Surrogate-model predictions

We ran estimated HSE06 on gallium substituting for boron next to a Na_i interstitial in cubic BN and found that its binding energy (positive if they attract) (Fermi level at mid-gap) is 0.22 eV. When C on the N sublattice and one Mn atom in place of a host Si atom side by side in beta-Si3N4 (P63/m) is calculated with ML-predicted HSE06, the reaction energy gain for C_N(-1) + Mn_Si(-1) → C_N–Mn_Si(-2) is -0.66 eV. We ran ML-estimated HSE06 on Be at a Ge site paired with S replacing an O atom in quartz-type GeO2 and found that its binding energy for Be_Ge(+1) + S_O(+2) → Be_Ge–S_O(+3) is 4.5 eV. When Zr replacing a Hf atom next to a missing Zr atom in Hf0.5Zr0.5O2 in hafnia's polar orthorhombic form, with Hf and Zr in alternate (001) planes is calculated with ML-predicted HSE06, the complex binding energy, Zr_Hf(0) + v_Zr(0) + h⁺ → Zr_Hf–v_Zr(+1) is 0.51 eV. We ran ML-estimated HSE06 on a nearest-neighbor pair of Ca at a La site and substitutional Ag on the La sublattice in hexagonal La2O3 (P-3m1) and found that its reaction energy gain for Ag_La(-2) + Ca_La(-1) → Ag_La–Ca_La(-3) is -0.09 eV. We ran ML-predicted HSE06 on Cr on Si's site next to Sc on Si's site in 3C-SiC and found that its binding energy (positive if they attract) (Fermi level at the conduction band's bottom) is 0.08 eV. We ran ML-estimated HSE06 on the B_Al-Ba_Al complex in wurtzite AlN and found that its reaction energy gain for B_Al(0) + Ba_Al(+1) → B_Al–Ba_Al(+1) is 1.31 eV. When the first-neighbour pair formed by Be at a site normally held by In and a single Cd atom replacing In in bixbyite In2O3 is calculated with surrogate HSE06, the binding energy (positive if they attract) (Be_In(-1) + Cd_In(-1) → Be_In–Cd_In(-2)) is -0.24 eV. When substitutional Ag on the B site immediately neighbouring the Si_As substitutional defect in cubic BAs (F-43m) is calculated with ML-estimated HSE06, the binding energy (positive if they attract) (between neutral defects) is 1.26 eV. When the Hf_Al-Se_O complex in α-Al2O3 is calculated with ML-predicted HSE06, the binding energy of the -1 complex is 0.88 eV. We ran ML-HSE06 on Na replacing a Ga atom beside C substituting for Ga in wurtzite GaN (P63mc) and found that its defect-pair binding energy for C_Ga(+1) + Na_Ga(-2) → C_Ga–Na_Ga(-1) is 1.67 eV. When the first-neighbour pair formed by a single Sn atom replacing La and Mo at a site normally held by La in rhombohedral LaAlO3 (R-3c) is calculated with ML-estimated HSE06, the binding energy for Mo_La(-1) + Sn_La(-1) → Mo_La–Sn_La(-2) is 0.35 eV. We ran ML-predicted HSE06 on B on Zr's site next to In on Zr's site in monoclinic ZrO2 and found that its Fermi-level-dependent binding energy at mid-gap is 0.12 eV. We ran estimated HSE06 on B on Ga's site next to In on Ga's site in zinc-blende GaP and found that its binding energy (positive if they attract) (B_Ga(0) + In_Ga(0) → B_Ga–In_Ga(0)) is 0.1 eV. We ran surrogate HSE06 on a F_O substitution paired with La substituting for Hf in polar orthorhombic HfO2 and found that its binding energy evaluated at mid-gap is 0.44 eV. When aluminum substituting for titanium paired with sodium replacing a titanium atom in anatase TiO2 is calculated with estimated HSE06, the binding energy of the 0 complex is 0.76 eV.